Estimated by a model fitted to DFT

Q: What does ML-predicted r2SCAN+rVV10 give for a film of Cr3C (010) (Pnma) on TiSi (110) (Pnma)?
A: The W_sep is 5 J m-2.

Task: estimate the ML-predicted r2SCAN+rVV10 result for a film of HfTe2 (0001) (P-3m1) on CoB (001) (Pnma).
Answer: W_sep 1 J m-2

Q: What does ML-predicted r2SCAN+rVV10 give for a film of Fe3Al (111) (Fm-3m) on YGe (001) (Cmcm)?
A: The W_sep is 2.5 J m-2.

Q: What does ML-predicted r2SCAN+rVV10 give for a film of YB2 (11-20) (P6/mmm) on SrPd2 (110) (Fd-3m)?
A: The W_sep is 2.7 J m-2.

Q: What does ML-predicted r2SCAN+rVV10 give for a film of HoHg (100) (Pm-3m) on Tm (10-11) (P6_3/mmc)?
A: The W_sep is 2.6 J m-2.

Q: What does ML-predicted r2SCAN+rVV10 give for a film of AlTi4N3 (0001) (P6_3/mmc) on Ru (10-11) (P6_3/mmc)?
A: The W_sep is 6.3 J m-2.

Q: What does ML-predicted r2SCAN+rVV10 give for Na(110) on B-ended Ta2B(001) (CuAl2 structure) (remark: this method has passed no lab check, and failed one on pairs that react)?
A: The W_sep is 1.5 J m-2.

Q: What does ML-predicted r2SCAN+rVV10 give for a film of CuGaO2 (01-12) (R-3m) on InP (110) (F-43m)?
A: The W_sep is 0.6 J m-2.

Q: What does ML-predicted r2SCAN+rVV10 give for P63/mmc ScTe(10-10) on I4/mmm Ba2ZnN2(101) (remark: this method failed a lab check: work of separation)?
A: The W_sep is 0.4 J m-2.

Q: What does ML-predicted r2SCAN+rVV10 give for a film of RuB2 (110) (Pmmn) on BaMoO3 (100) (Pm-3m)?
A: The W_sep is 2.1 J m-2.

Q: What does ML-predicted r2SCAN+rVV10 give for a film of B13C2 (0001) (R-3m) on VTc (111) (Pm-3m)?
A: The W_sep is 4.3 J m-2.

Q: What does ML-predicted r2SCAN+rVV10 give for a film of FeNi3 (111) (Pm-3m) on V6C5 (0001) (P3_112)?
A: The W_sep is 5.1 J m-2.

Task: estimate the ML-predicted r2SCAN+rVV10 result for a film of WB (001) (I4_1/amd) on Ba2PbO4 (001) (I4/mmm) (remark: this method failed a lab check: work of separation).
Answer: W_sep 2.1 J m-2

Q: What does ML-predicted r2SCAN+rVV10 give for Fm-3m Cu(110) on Fm-3m Li2Se(110) (remark: this method failed a lab check: work of separation)?
A: The W_sep is 1.2 J m-2.

Q: What does ML-predicted r2SCAN+rVV10 give for a film of Ti (0001) (P6_3/mmc) on Cu (110) (Fm-3m)?
A: The W_sep is 4.1 J m-2.

Q: What does ML-predicted r2SCAN+rVV10 give for a film of Si3Ge (110) (P-4m2) [diamond structure (100)] on LaTaO4 (100) (P2_1/c)?
A: The W_sep is 1.3 J m-2.